Machine-learning estimates, not calculations

β-Si3N4 in P63/m, B on Si's site next to Te on N's site by ML-HSE06 → pairing energy ((B_Si–Te_N)[+] formed from B_Si[0] + Te_N[+], > 0 is attractive) 2.24 eV
MgO in Fm-3m, interstitial Be next to interstitial vanadium (V, which isn't a vacancy) by ML-estimated HSE06 (remark: shallow levels aren't counted) → transition level ε(2+/3+) measured from the VBM 4.4 eV
rutile TiO2 in P42/mnm, No. 136, complex of the oxygen vacancy and an interstitial chlorine atom by ML-HSE06 → pairing energy ((V_O–Cl_i)[3+] formed from V_O[2+] + Cl_i[+], > 0 is attractive) 0.5 eV
3C-SiC in F-43m, Bi on C's site next to S on C's site by ML-HSE06 → pairing energy ((Bi_C–S_C)[3+] formed from Bi_C[+] + S_C[2+], > 0 is attractive) -0.87 eV
theta-Al2O3 in C2/m, Hf on Al's site next to Sn on Al's site by ML-predicted HSE06 → pairing energy (EF = Ev + Eg/2, > 0 is attractive) -0.51 eV
wurtzite AlN in P63mc, Cl on N's site next to Ta on Al's site by ML-estimated HSE06 (remark: shallow levels aren't counted) → acceptor ionization energy (-/0) 5.38 eV
hafnon (HfSiO4), complex of substitutional rhenium on the silicon site and the oxygen vacancy by ML-estimated HSE06 → pairing energy ((Re_Si–V_O)[3-] formed from Re_Si[-] + V_O[2-], > 0 is attractive) 2.85 eV
α-quartz SiO2 in P3221, No. 154, complex of substitutional arsenic on the oxygen site and substitutional gallium on the silicon site by ML-estimated HSE06 → pairing energy ((As_O–Ga_Si)[2+] formed from As_O[2+] + Ga_Si[0], > 0 is attractive) 4.32 eV
ZnO, vacancy-assisted diffusion of substitutional strontium on zinc sites, charge state -2 by ML-estimated HSE06 → migration barrier 1.46 eV
monoclinic ZrO2, complex of substitutional barium on the zirconium site and an interstitial beryllium atom by ML-estimated HSE06 (remark: shallow levels aren't counted) → transition level ε(2-/0) measured from the VBM 4.65 eV
tungstenite (WS2) in P63/mmc, No. 194, complex of substitutional silicon on the tungsten site and substitutional titanium on the tungsten site by ML-predicted HSE06 → pairing energy ((Si_W–Ti_W)[-] formed from Si_W[0] + Ti_W[-], > 0 is attractive) 0.23 eV
GaN, complex of substitutional silicon on the gallium site and an interstitial copper atom by surrogate HSE06 → pairing energy ((Si_Ga–Cu_i)[0] formed from Si_Ga[+] + Cu_i[-], > 0 is attractive) 0.83 eV